Estimated by a model fitted to DFT

ML-estimated r²SCAN+rVV10 gives a P6$_{3}$/mmc Hf (0001)/Pnnm FeP$_{2}$ (010) junction (remark: this method failed a lab check: work of separation) a work of separation of 4.1 J/m².
ML-estimated r²SCAN+rVV10 gives a Fm-3m HoTe (100)/P-62m CaAgAs (10-10) junction (remark: this method failed a lab check: work of separation) a work of separation of 1.3 J/m².
ML-estimated r²SCAN+rVV10 predicts that a Fm-3m HfN (100)/F-43m YPtSb (100) junction (remark: this method failed a lab check: work of separation) has a work of separation of 1.8 J/m².
ML-estimated r²SCAN+rVV10 predicts that a Pbam Y$_{4}$C$_{5}$ (010)/P6$_{3}$/mmc MoS$_{2}$ (0001) junction (remark: this method failed a lab check: work of separation) has a work of separation of 1.1 J/m².
ML-estimated r²SCAN+rVV10 gives a Pm-3m CuAu$_{3}$ (111)/Pm-3m NbRh$_{3}$ (111) junction a work of separation of 3.7 J/m².
ML-estimated r²SCAN+rVV10 predicts that a Fd-3m SrPd$_{2}$ (100)/Im-3m W (100) junction has a work of separation of 3.6 J/m².
ML-estimated r²SCAN+rVV10 gives a Fd-3m HfW$_{2}$ (111)/R-3m NaRhO$_{2}$ (0001) junction (remark: this method failed a lab check: work of separation) a work of separation of 1.8 J/m².
ML-estimated r²SCAN+rVV10 gives Fm-3m InTe(111) on P4/mbm Nb3B2(100) a work of separation of 2.3 J/m².
ML-estimated r²SCAN+rVV10 gives B20 PdGa(100) on a rhombohedral BaSnF₆(112̄0) substrate (remark: this method failed a lab check: work of separation) a work of separation of 0.4 J/m².
ML-estimated r²SCAN+rVV10 predicts that I41/amd Mo2N(100) on Pm-3m AuZn(111) has a work of separation of 2.7 J/m².
ML-estimated r²SCAN+rVV10 predicts that a P6$_{3}$/mmc Zr$_{3}$Al$_{3}$C$_{5}$ (0001)/Fm-3m Au (111) junction has a work of separation of 2.9 J/m².
ML-estimated r²SCAN+rVV10 gives Fm-3m Au(100) on Immm CsS(011) (remark: this method failed a lab check: work of separation) a work of separation of 0.5 J/m².
ML-estimated r²SCAN+rVV10 gives Li (110) deposited on W$_{5}$Si$_{3}$ (101) (W5Si3 type) (remark: this method has passed no lab check, and failed one on pairs that react) a work of separation of 2.3 J/m².
ML-estimated r²SCAN+rVV10 gives a P4$_{3}$2$_{1}$2 ZnP$_{2}$ (001)/I4$_{1}$/a HfGeO$_{4}$ (001) junction a work of separation of 0.8 J/m².
ML-estimated r²SCAN+rVV10 predicts that a R-3m PtTe (0001)/P6$_{3}$mc AlN (0001)B junction (remark: this method failed a lab check: work of separation) has a work of separation of 0.8 J/m².
ML-estimated r²SCAN+rVV10 gives a Cmcm Hf$_{3}$AlN (021)/P6$_{3}$mc ZnO (10-10) junction (remark: this method failed a lab check: work of separation) a work of separation of 2.9 J/m².